- PtSi3As2 (P1), interstitial H: ML-DFT-HSE06 (remark: further charges may be stable) ε(+1/0) − E$_{v}$ 0.7 eV
- Sr5Ge2N6 (C2/c), P on N's site: ML-r2SCAN with HSE06 band edges (remark: further charges may be stable) ε(+1/0) − E$_{v}$ 0.5 eV
- MoTe$_{2}$ (P6$_{3}$/mmc, #194), I dopant on a Te site (I$_{\mathrm{Te}}$): ML-DFT-HSE06 (remark: further charges may be stable) ε(+1/0) − E$_{v}$ 1.0 eV
- FeCoO3 (Pnma), N on O's site: ML-DFT-HSE06 (remark: further charges may be stable) ε(+1/0) − E$_{v}$ 0.8 eV
- TmAgSe2 (P212121), Bi on Se's site: ML-r2SCAN with HSE06 band edges (remark: further charges may be stable; 4f levels left out) ε(+1/0) − E$_{v}$ 0.4 eV
- Li2Mo3Se4 (P1), Nb on Mo's site: ML-DFT-HSE06 (remark: further charges may be stable) ε(+1/0) − E$_{v}$ 0.4 eV
- HgS (F-43m), Pt on Hg's site: ML-DFT-HSE06 (remark: further charges may be stable) ε(+1/0) − E$_{v}$ 0.3 eV
- Sr3Al4InSi3N11 (I-42d), interstitial N: ML-r2SCAN with HSE06 band edges (remark: further charges may be stable) ε(+1/0) − E$_{v}$ 1.4 eV